ML-r2SCAN+rVV10 gives CdInSbTe [Cc] an estimated band gap of 0.5 eV. ML-r2SCAN with HSE06 band edges gives a S monovacancy in AgCd2AlS4 [I-42m] (in the growth regime where the defect forms most readily) (remark: further charges may be stable) a formation energy with Fermi level in mid gap of 2.3 eV. ML-r²SCAN predicts that TiC (titanium carbide) [C2/m] has an estimated band gap of 0.0 eV. an ML model of a dielectric-dependent hybrid + SOC gives the β-Ga1.25Al0.75O3/β-Al0.75In0.5Ga0.75O3 heterojunction, (−201) orientation, at the in-plane lattice constant of β-Al0.75In0.5Ga0.75O3 (remark: this method failed a lab check) a hole barrier from the first layer into the second of -0.3 eV. ML-HSE predicts that NiZnO2 [P3m1] (remark: without LO-TO splitting) has a highest zone-center phonon of 579 cm-1. ML-r²SCAN predicts that a (0001)-oriented surface of Ti2WZn3 [R-3m] has a work function of 3.9 eV. ML-r2SCAN with HSE06's shift gives amorphous Ti0.5Si0.45Y0.05O0.987N0.658 (remark: a learned potential made the glass; this method failed a lab check) an estimated Tauc gap of 3.4 eV. ML-r2SCAN+rVV10 predicts that Sr2GaNbO6 [Fm-3m] has an estimated band gap of 3.9 eV. ML-r2SCAN+rVV10 gives the cubic LaSe(100)/rhombohedral Bi2Te3(0001) interface (remark: this method failed a lab check) a work of separation of 0.9 J/m². ML-HSE06 + SOC predicts that In0.375Ga0.625As0.8125Sb0.1875/In0.6875Ga0.3125As0.6875P0.3125 on InP(001) (remark: this method failed a lab check) has a hole barrier from the first layer into the second of 0.3 eV. ML-r2SCAN+rVV10 gives the fcc Ag(110)/tetragonal PtS(100) interface (remark: this method failed a lab check) a work of separation of 1.9 J/m². ML-r²SCAN predicts that crystalline Mo3HfN4/amorphous SiO2 (remark: a learned potential made the glass) has a unrelaxed work of separation of 1.1 J/m². ML-HSE06 + SOC gives the Al0.625Ga0.375As0.875P0.125/Ga0.3125Al0.6875As heterojunction, (110) orientation, at the in-plane lattice constant of Al0.625Ga0.375As (remark: this method failed a lab check) an electron barrier from the first layer into the second of 0.0 eV. ML-r²SCAN predicts that a NbNi3/AlGaSb2(001) Schottky junction has an interface energy of 0.7 J/m². ML-r²SCAN predicts that Ti5In6SiSn4Ir4 [C2/c] has a formation energy of -0.5 eV/atom. ML-r²SCAN gives Hf3ScCr5Rh [P4/mmm] a formation energy of -0.1 eV/atom. ML-r2SCAN+rVV10 with HSE06 band edges predicts that the LiF(110) (rock salt type)–Al3Sc(111) interface has an electron barrier of 5.0 eV. ML-r²SCAN gives Rb2NiCo2S4 [Fmmm] a static dielectric constant of 9. ML-r2SCAN+rVV10 predicts that Ba2Mg9Cd3SnRh3 [P3m1] has an estimated band gap of 0.0 eV. ML-HSE06 on a learned potential's paths gives K diffusion via vacancies in K3Mg2AsO6 [C2/m] (ion charge: 2, path: the easiest) a migration barrier of 0.4 eV. ML-r2SCAN+rVV10 with HSE06 band edges predicts that cubic GaP(100)/orthorhombic InS(010) has a valence offset (film less substrate) of 0.1 eV. ML-r²SCAN gives a (1 0 3)-oriented surface of Ag4Ho2O5 [Pnna] a surface energy of 0.9 J/m2. ML-r2SCAN+rVV10 gives amorphous Si0.69La0.18Zr0.13O1.077N0.555 (remark: a learned potential made the glass) a Young's modulus of 111 GPa. ML-r2SCAN+rVV10 gives the Hf(10-10)/monolayer HfSe2 contact a unrelaxed work of separation of 2.0 J/m². ML-r2SCAN+rVV10 with HSE06 band edges predicts that Cmcm ScSi(001) on P4mm PbTiO3(100) (remark: this method failed a lab check) has an electron barrier of 0.3 eV. ML-r2SCAN with HSE06 band edges gives an AuGa/Ga2AsP(001) Schottky junction (remark: this method failed a lab check) an electron barrier of 1.3 eV. ML-r2SCAN on a learned potential's paths gives Ir diffusion via vacancies in TiIr3 [Pm-3m] (path: the easiest) a migration barrier of 2.5 eV. ML-r2SCAN+rVV10 with HSE06 band edges predicts that Ir(111) on In2O3(11−20) (corundum structure) has an electron barrier of -0.1 eV. ML-r²SCAN predicts that crystalline HfTi/amorphous ZrO2, with 7 interfacial O atoms per nm² (remark: a learned potential made the glass; this method failed a lab check) has an effective work function of 3.5 eV. ML-r2SCAN+rVV10 predicts that LiCl2P2H11 [P21/c] has an electron effective mass of 1.1 m_e. ML-r²SCAN predicts that Sr7Ac14Hf8O43 [Pc] has an estimated band gap of 1.6 eV. ML-r2SCAN+rVV10 with HSE06 band edges predicts that Fm-3m Ag(100) on Cmc21 Si2N2O(010), fit 3 (remark: this method failed a lab check) has an electron barrier of 4.4 eV.